Crystal; Space group; Case; Functional; Remark; Result
Au7Ca4In2Zn8; #160; -; ML-r2SCAN meta-GGA; -; bulk modulus 75 GPa
CuF5Y; #15; -; ML-PBEsol+U; -; optical dielectric constant 2.42
Ba2KN4Re; #4; (10-1) facet, from the bulk band edges; ML-HSE06 hybrid DFT; -; VBM depth below vacuum 2.97 eV
As10Ca2Co3Ga4; #1; Au substitutional on As (Au_As), in the growth that favours it most; ML-r²SCAN with HSE06 band edges; further charges may be stable; formation energy (EF = Eg/2) 1.09 eV
interface of Al0.125Ga0.875N with In0.25Ga0.75N (substrate: GaN(10−10)); -; -; ML-HSE06+SOC; this method failed a lab check; CBM of In0.25Ga0.75N relative to Al0.125Ga0.875N -0.73 eV
AgPd; C2/m; -; ML-DFT (PBEsol); -; bulk resistivity at room temperature 3.51 μΩ-cm
MgGa2O4; Fd-3m; -; ML-r2SCAN meta-GGA; -; effective mass (holes) 2.96 m_0
CN4SiZn2; #82; -; ML-r2SCAN meta-GGA; -; enthalpy of formation -0.45 eV per atom
M'-DyO4Ta; -; -; ML-r²SCAN0; -; optical dielectric constant 3.85
Y4PNb3O16; Pmm2; -; ML-DFT (PBEsol); -; static relative permittivity 22.4
fcc Cu(110) covered by monoclinic ZrSe3(001), fit 2; -; -; ML-r²SCAN+rVV10; this method failed a lab check; ideal work of separation (W_sep) 1.37 J m⁻²
RhSbSr; #62; -; ML-r²SCAN+rVV10; -; predicted E_gap 0.00 eV
Ti3C2Cl2–single-layer GaTe interface; -; -; ML-r²SCAN+rVV10; -; work of adhesion W_adh for rigid separation 0.21 J m⁻²
Hf3La2MgTa6Y; #26; -; ML-r2SCAN meta-GGA; -; bulk modulus 85 GPa
R3m NiS(11-20) on Pnma Ca2Ge(001); -; -; ML-r²SCAN+rVV10 with HSE06 band edges; this method failed a lab check; electron Schottky barrier 0.75 eV
In0.5625Ga0.4375As/MgSe on InAs0.3125P0.6875(001); -; -; ML-HSE06+SOC; this method failed a lab check; VBM of In0.5625Ga0.4375As relative to MgSe 1.81 eV